Read every value below as a machine-learned estimate of what the stated method would give, not as a calculation or measurement. Some random noise has been added.

Checked the estimated r²SCAN+rVV10 relaxed film-substrate work of separation for Rh(001) in contact with B-terminated NbB₂(0001) (aluminium diboride structure) across an interface containing 1.1e15 atoms/cm² of H (remark: this method has passed no lab check, and failed one on pairs that react) and got about 3.6 J/m^2.
For Sn(100) in contact with HfGeO₄(001) (scheelite structure) across an interface containing F at 2.1 atoms per nm² (remark: not checked against measurements), estimated DFT (r2SCAN) gives the relaxed work of separation (cost per unit area of detaching the film, with the impurity on the more favourable face) as 0.34 J/m^2.
The estimated r²SCAN+rVV10 number for the work of separation (relaxed separated slabs minus the joined interface, per unit area, with the impurity on its preferred side) of the Ta(110)/MgO(110) (rock salt structure) junction incorporating O at 6.9 atoms per nm² (remark: this method failed a lab check: a work of adhesion's change between two substrates) is 1.80 J/m^2.
In the estimated DFT (r2SCAN) description of the Pd(111)/La₂O₃(0001) (A-type sesquioxide structure) stack with Mg at an areal density of 3.7 nm^-2 between the layers (remark: not checked against measurements), the relaxed separation energy per unit area is about 1.3 J/m^2.
Estimated relaxed work of adhesion for the Au(111)/Ti-terminated Ti₂SC(0001) (211 MAX structure) stack with a sheet density of 4.8e14 Zr atoms per cm² between the layers (remark: not checked against measurements) (estimated DFT (r2SCAN)): 3.4 J/m^2.
The estimated DFT (r2SCAN) data give the relaxed interfacial work of separation for Ga(010) bonded to ZrO₂(110) (polar orthorhombic hafnia structure) with 0.17 ML of N in between (remark: not checked against measurements) as 1.15 J/m^2.
The estimated DFT (r2SCAN) data give the work of separation (relaxed separated slabs minus the joined interface, per unit area, with the impurity on its preferred side) for Sb(0001) bonded to GaN(11-20) (wurtzite structure) with F impurities at 9.7e14 cm⁻² in between (remark: not checked against measurements) as about 0.8 J/m^2.
The estimated DFT (r2SCAN) prediction for the interfacial work of separation (both surfaces relaxed, impurity retained by the one that binds it more strongly) of Pd(001) on MoC(10-10) (tungsten carbide structure) with 4.1e14 atoms/cm² of Si between them (remark: not checked against measurements) is 2.0 J/m^2.
Result for a layer of Cd(0001) on a substrate of HfC(001) (rock salt structure) with C at 13.1 atoms per nm² sandwiched between them (remark: not checked against measurements), estimated DFT (r2SCAN) level, interfacial work of separation (both surfaces relaxed, impurity retained by the one that binds it more strongly): 0.7 J/m^2.
At the estimated DFT (r2SCAN) level, the work of separation (relaxed separated slabs minus the joined interface, per unit area, with the impurity on its preferred side) for Sn(100) on Mo₂N(100) (anti-anatase structure) with C impurities at 3.0e14 cm⁻² trapped beneath the film (remark: not checked against measurements) is 0.89 J/m^2.
Within estimated r²SCAN+rVV10, the interfacial work of separation (both surfaces relaxed, impurity retained by the one that binds it more strongly) for the V(110)/Zr-terminated Zr₂SnC(0001) (211 MAX structure) interface with H at 0.62 monolayer coverage (remark: this method has passed no lab check, and failed one on pairs that react) comes to 3.2 J/m^2.
The estimated r²SCAN+rVV10 data give the relaxed work of separation for the Ni(111)/Hf-terminated SrHfO₃(101) (orthorhombic perovskite structure) boundary decorated with 0.43 ML of Cl (remark: this method failed a lab check: a work of adhesion's change between two substrates) as 0.9 J/m^2.
[estimated DFT (r2SCAN)] The impurity-modified work of separation for NbN(001) (rock salt structure) covered first with S at 0.60 monolayer coverage and then with Cr(110) (remark: not checked against measurements) is 0.7 J/m^2.
The work of separation (relaxed separated slabs minus the joined interface, per unit area, with the impurity on its preferred side) that estimated r²SCAN+rVV10 assigns to the interface between CuZn(110) and Mg-terminated KMgF₃(001) (cubic perovskite structure) containing 0.56 ML of Cl (remark: this method failed a lab check: a work of adhesion's change between two substrates) is 0.4 J/m^2.
[estimated r²SCAN+rVV10] The impurity-modified work of separation for a film of Pd(001) on CdF₂(111) (fluorite structure) with 6.4 atoms/nm² of S at the interface (remark: this method failed a lab check: a work of adhesion's change between two substrates) is 0.46 J/m^2.
Applied to W(110) on NbC(110) (rock salt structure) with F at a dose of 1.2e15 cm^-2 where the two meet (remark: this method has passed no lab check, and failed one on pairs that react), estimated r²SCAN+rVV10 gives the relaxed work of adhesion as about 1.7 J/m^2.
Estimated r²SCAN+rVV10 puts the relaxed work of separation (impurity left on the energetically preferred surface) for Ag(111)/Ti₂N(101) (anti-rutile structure) with 4.4e14 O atoms per square centimetre between film and substrate (remark: this method has passed no lab check, and failed one on pairs that react) at 1.6 J/m^2.
